Surrogate-model predictions

polar orthorhombic HfO2 (Pca21), Sn_Hf substitutional defect and Nb on the Hf sublattice side by side by ML-estimated HSE06 (remark: shallow levels aren't counted) -> ε(-1/-2) − E_V 4.66 eV
rutile TiO2, nearest-neighbor pair of an extra, interstitial oxygen atom and beryllium on the titanium site by ML-predicted HSE06 (remark: shallow levels aren't counted) -> thermodynamic -2/-4 level above the valence band 2.13 eV